formula & symmetry & case & theory & energy to exchange two nearby atoms [eV] \\
\hline
trigonal V$_{15}$Mo$_2$P$_4$RhW & #164 & Mo_W–W_Mo double antisite, charge: 0 & ML-r²SCAN & -0.28 \\
Ta2BiSe2S3 & P3 & Bi and Ta on each other's sites, charge: 0 & ML-r²SCAN & 3.37 \\
tetragonal Ca$_3$Mg$_8$As$_3$P$_7$ & #115 & Ca_As–As_Ca double antisite, charge: 0 & ML-r²SCAN & 2.82 \\
Be$_2$Pt$_2$Tb & No. 129 & Be and Tb on each other's sites, charge: 0 & ML-r²SCAN & 3.24 \\
monoclinic Rb$_2$CdO$_2$ & #14 & O_Cd–Cd_O double antisite, charge: 0 & ML-r²SCAN & 3.30 \\
Sr2CdTeO6 & Fm-3m & Te and Cd on each other's sites, charge: 0 & ML-r²SCAN & 3.64 \\
tetragonal Mn$_2$Zn$_5$ & #127 & Zn_Mn–Mn_Zn double antisite, charge: 0 & ML-r²SCAN & 0.32 \\
hexagonal Ba$_3$CaIr$_2$Te$_9$ & #194 & Ir_Ca–Ca_Ir double antisite, charge: 0 & ML-r²SCAN & 1.91 \\
rhombohedral Zr$_3$Pd$_4$ & #148 & Pd_Zr–Zr_Pd double antisite, charge: 0 & ML-r²SCAN & 1.43 \\
tetragonal MgZnO$_2$ & #122 & Mg_Zn–Zn_Mg double antisite, charge: 0 & ML-r²SCAN+rVV10 & 0.16 \\
BaNi2Sb2 & I4/mmm & Ni and Sb on each other's sites, charge: 0 & ML-r²SCAN & 2.64 \\
monoclinic Y$_4$CS & #10 & C_S–S_C double antisite, charge: 0 & ML-r²SCAN & 0.21 \\
hexagonal LaNiGe & #189 & Ge_Ni–Ni_Ge double antisite, charge: 0 & ML-r²SCAN & 1.18 \\
cubic InAl$_3$N$_4$ & #215 & Al_In–In_Al double antisite, charge: 0 & ML-r²SCAN & -0.37 \\
orthorhombic Sr$_3$Al$_2$Sn$_2$ & #71 & Al_Sn–Sn_Al double antisite, charge: 0 & ML-r²SCAN & 0.66 \\
triclinic C$_{14}$H$_{20}$O$_4$ & #2 & C_H–H_C double antisite, charge: 0 & ML-r²SCAN & 1.24 \\
rhombohedral Y$_2$Ca$_3$Te$_6$ & #160 & Y_Ca–Ca_Y double antisite, charge: 0 & ML-r²SCAN+rVV10 & -0.08 \\
orthorhombic Cd$_2$CoNi$_{10}$O$_{19}$ & #33 & Cd_Ni–Ni_Cd double antisite, charge: 0 & ML-r²SCAN+U & 0.80 \\
Sr2Ta3Sn3AuO16 & P21/c & Au and O on each other's sites, charge: 0 & ML-r²SCAN+U & 4.53 \\
tetragonal Cu$_3$PbS$_4$ & #85 & Cu_Pb–Pb_Cu double antisite, charge: 0 & ML-r²SCAN & 1.40 \\
rhombohedral magnesium carbonate (MgCO$_3$) & #148 & Mg_C–C_Mg double antisite, charge: 0 & ML-r²SCAN & 5.51 \\
rhombohedral Y$_6$TaSe$_{12}$ & #148 & Ta_Y–Y_Ta double antisite, charge: 0 & ML-r²SCAN & 1.27 \\
MgPTe3 & R-3 & P and Te on each other's sites, charge: 0 & ML-r²SCAN & 2.11 \\
triclinic C$_2$H$_5$CsN$_3$O$_4$AsS & #2 & N_O–O_N double antisite, charge: 0 & ML-r²SCAN+rVV10 & 0.96 \\
monoclinic NiPdTe$_2$Se$_2$ & #6 & Pd_Te–Te_Pd double antisite, charge: 0 & ML-r²SCAN+rVV10 & 1.57 \\
tetragonal SrNi$_2$Fe$_2$O$_7$ & #139 & Fe_Ni–Ni_Fe double antisite, charge: 0 & ML-r²SCAN+U & 0.53 \\
orthorhombic Ca$_8$Al$_2$Ge & #71 & Al_Ca–Ca_Al double antisite, charge: 0 & ML-r²SCAN & 1.35 \\
SrGdO2F & Pnma & F and Sr on each other's sites, charge: 0 & ML-r²SCAN & 3.81 \\
Cu2MoO3 & P21/m & Mo and Cu on each other's sites, charge: 0 & ML-r²SCAN & 4.11 \\
tetragonal Sc$_3$Pd$_{12}$Sn & #123 & Sc_Sn–Sn_Sc double antisite, charge: 0 & ML-r²SCAN & -0.06 \\
orthorhombic PdAg$_2$Zn$_3$ & #65 & Ag_Pd–Pd_Ag double antisite, charge: 0 & ML-r²SCAN & -0.03 \\
tetragonal PtCrTiO$_6$ & #102 & Cr_Pt–Pt_Cr double antisite, charge: 0 & ML-r²SCAN & 0.04 \\